Machine-learning estimates, not calculations

- antifluorite Rh$_{2}$P (111) on top of Fe2P-type Pd$_{2}$Si (0001): ML-estimated r2SCAN+rVV10 work of separation per unit area 3.28 J m-2
- L21 Co$_{2}$MnSn (100) on top of delafossite PtCoO$_{2}$ (01-12): ML-estimated r2SCAN+rVV10 work of separation per unit area 3.08 J m-2
- hexagonal Mg (0001) on top of orthorhombic Sc$_{2}$Te$_{3}$ (001): ML-estimated r2SCAN+rVV10 (remark: this method failed a lab check: work of separation) work of separation per unit area 0.59 J m-2
- cubic FeCo (110) on top of orthorhombic IrSi (101): ML-estimated r2SCAN+rVV10 work of separation per unit area 4.11 J m-2